Neural-network predictions for materials that may not exist.

We ran ML-r2SCAN on the (1 1 0) tetragonal Y₂PdCu₃Ga₄ surface (P4̄m2) and found that its ΔE_ads(NH₃) at the r²SCAN level is -1.01 eV. When amorphous Co84Ga16 is calculated with ML-r2SCAN (remark: a learned potential made the glass), the formation energy per atom (E_form) is 0.05 eV/atom. When trigonal Hf₄Ge (P3̄) is calculated with ML-r2SCAN, the ΔHf is -0.32 eV/atom. When the (110) surface of K2TiF6 (Fm-3m) (from the bulk band edges) is calculated with ML-HSE06, the ionization potential (IP) is 10.50 eV. When Hg-doped Mo at 550 K is calculated with ML-r2SCAN, the ΔG_seg at grain boundaries is -1.29 eV. When MgAu(110) (Pm3̄m) on top of CdO(100) (Fm3̄m) is calculated with ML-r2SCAN+rVV10 with HSE06 band edges (remark: this method failed a lab check), the n-type Schottky barrier height is -0.98 eV. When a Ta atom occupying a Br lattice site (TaBr) in triclinic C₁₀H₁₂Br₂O₂ (P1̄) is calculated with ML-r2SCAN with HSE06 band edges (remark: further charges may be stable), the (−1/0) level relative to the valence band maximum is 3.27 eV. We ran ML-r2SCAN on the (010) surface of CrRh3O6 (P2/c) and found that its ionization potential (IP) is 5.08 eV. We ran ML-r2SCAN on tetragonal Sm₂SnGeSbAs (P4/mmm) and found that its modulus of elasticity in shear is 37.3 GPa. When amorphous Si-Mg-Al-O (cation ratio Si:Mg:Al = 74:15:11) is calculated with ML-HSE06 (remark: a learned potential made the glass), the predicted band gap (tail states included) is 5.73 eV. We ran ML-r2SCAN+rVV10 on amorphous tin-nitrogen (43 at.% Sn and 57 at.% N, 2.899 g/cc) (remark: a learned potential made the glass) and found that its E is 187 GPa. We ran ML-r2SCAN on the (1 0 0) tetragonal LaMg₃Rh₄ surface (P4/mmm) and found that its WF is 3.73 eV. When a dilute W solute in Sb (R-3m) is calculated with ML-r2SCAN+rVV10, the heat of solution with respect to the pure elemental solute is 3.23 eV. We ran ML-r2SCAN on trigonal YLu₃Si₉Ge₃N₂₀ (P3₁) and found that its ΔHf is -1.23 eV/atom. When GeO₂(011̄1) (P3₁21)/SrO₂(001) (I4/mmm) is calculated with ML-r2SCAN+rVV10 (remark: this method failed a lab check), the interfacial work of separation is 0.98 J m⁻². When a N atom occupying an O lattice site (NO) in rhombohedral neodymium oxyfluoride (R3̄m) is calculated with ML-r2SCAN with HSE06 band edges (remark: further charges may be stable; 4f levels left out), the (−1/0) level relative to the valence band maximum is 2.27 eV. We ran ML-r2SCAN+rVV10 on the (0001) rhombohedral TlBi₂Se₄ surface (R3̄m) and found that its γ_surf is 0.17 J m⁻². We ran ML-r2SCAN on rhombohedral La₅Mg₃Al₃Co₈ (R3m) and found that its predicted energy band gap is 0.00 eV. When a Zr atom occupying a B lattice site (ZrB) in monoclinic AlB₁₅Se₁₆ (Cm) is calculated with ML-HSE06 (remark: further charges may be stable), the (0/+1) level relative to the valence band maximum is 1.47 eV. We ran ML-r2SCAN+rVV10 with HSE06 band edges on R3m InSe(0001) on Fm-3m HfO2(111) and found that its Ev(InSe) - Ev(HfO₂) is 2.12 eV. When SrHfO₃/BiLu₀.₇₅Sc₀.₂₅O₃, (001) orientation, at the in-plane lattice constant of SrZr₀.₅Hf₀.₅O₃ is calculated with an ML model of a dielectric-dependent hybrid with spin–orbit coupling (remark: this method failed a lab check), the Ec(BiSc₀.₂₅Lu₀.₇₅O₃) - Ec(SrHfO₃) is -1.55 eV. When hexagonal Ni₂₄Ir₇Pd (P6₃/mmc) is calculated with ML-r2SCAN, the K0 is 241 GPa. We ran ML-r2SCAN+rVV10 on triclinic C₅H₁₆ClN₂O₄PPd (P1̄) and found that its hole mass is 19.9 m0. When Sc6ReTcIr6O24 (P21/c) is calculated with ML-r2SCAN, the predicted energy band gap is 0.29 eV. When Ca₃WO₆(101̄) (P2₁/c) covered by Bi₂SiO₅(100) (Cmc2₁) is calculated with ML-r2SCAN+rVV10 with HSE06 band edges, the Ev(Bi₂SiO₅) - Ev(Ca₃WO₆) is 0.37 eV. We ran ML-DD-RSH-CAM on a Rh atom occupying a Se lattice site (RhSe) in monoclinic CuZnGaSe₃ (Cm) (remark: further charges may be stable) and found that its (−1/0) level relative to the valence band maximum is 1.18 eV. When In₀.₇₅Al₀.₂₅As₀.₃₁₂₅P₀.₁₂₅Sb₀.₅₆₂₅/CdTe, (001) orientation, at the in-plane lattice constant of CdTe is calculated with ML-HSE06 with spin–orbit coupling (remark: this method failed a lab check), the Ec(CdTe) - Ec(In₀.₇₅Al₀.₂₅As₀.₃₁₂₅P₀.₁₂₅Sb₀.₅₆₂₅) is 0.52 eV. We ran ML-HSE06 on Pb on Tl's site in Cs2Tl2Au6Se5 (P-62c) (remark: further charges may be stable) and found that its (0/+1) level relative to the valence band maximum is 1.68 eV. We ran ML-r2SCAN with HSE06 band edges on a Ru₂B₃ contact on Si(001), with Bi segregation (remark: this method failed a lab check) and found that its n-type Schottky barrier height is 0.39 eV. When the Mn vacancy (VMn) in tetragonal CsLiMnS₂ (I4̄m2) is calculated with ML-r2SCAN with HSE06 band edges (remark: further charges may be stable), the (−1/0) level relative to the valence band maximum is 1.24 eV. We ran ML-r2SCAN on orthorhombic HfWTc₂ (Cmmm) and found that its ΔHf is -0.33 eV/atom. When triclinic Gd₄PdO₇ (P1̄) is calculated with ML-GW (G₀W₀@r2SCAN), the predicted energy band gap is 2.92 eV.